A fitted model's guesses for materials that may not exist (not first-principles results).

At the ML-r2SCAN+D4 level, the ScRh (210) surface in No. 129 shows an electron work function of 3.5 eV. At the ML-r2SCAN, quasi-harmonic to first order level, MnZn4 in No. 87 shows a r²SCAN orientation-averaged coefficient of linear thermal expansion at room temperature of 22 ppm/K.